Machine-learning estimates, not calculations

With ML-predicted HSE06, we obtain for tin substituting for magnesium complexed with strontium substituting for magnesium (Sn_Mg–Sr_Mg) in MgO (magnesium monoxide) (remark: shallow levels aren't counted) a transition level above valence band (-1/-2) of 6.49 eV.